Surrogate-model predictions

crystal  theory  remark  ideal work of separation (W_sep) [J/m2]
CrSi2-type TaGe2(0001)/NaCl-type TbN(100) interface  estimated r2SCAN+rVV10  this method failed a lab check: work of separation  2.05
orthorhombic WP2(010)/α-SeO2(100) interface  estimated r2SCAN+rVV10  this method failed a lab check: work of separation  0.56
M-GdNbO4(110)/α-CaF2(111) interface  estimated r2SCAN+rVV10  -  0.83
tetragonal MoB(001)/tetragonal Ta2Ni(211) interface  estimated r2SCAN+rVV10  -  5.44
Fm-3m Pt(110) on Pnma Sr2Sn(001)  estimated r2SCAN+rVV10  this method failed a lab check: work of separation  3.03
orthorhombic LaGaO3(100)/bixbyite Dy2O3(110) interface  estimated r2SCAN+rVV10  -  1.88
face-centered cubic Pt(110)/ilmenite-type CaSnO3(01-12) interface  estimated r2SCAN+rVV10  this method failed a lab check: work of separation  1.64
B1 ErAs(100)/rhombohedral NaYS2(0001) interface  estimated r2SCAN+rVV10  this method failed a lab check: work of separation  0.41
tetragonal Ti5Se4(110)/monoclinic SrAl4O7(100) interface  estimated r2SCAN+rVV10  this method failed a lab check: work of separation  0.65
tetragonal HfSiS(001)/rhombohedral Al2O3(01-12) interface  estimated r2SCAN+rVV10  this method failed a lab check: work of separation  0.98
P4/mmm MnPd(110) on Pbcn Mo2C(010)  estimated r2SCAN+rVV10  -  3.51
tetragonal TiGa3(112)/t-ZrO2(001) interface  estimated r2SCAN+rVV10  this method failed a lab check: work of separation  1.47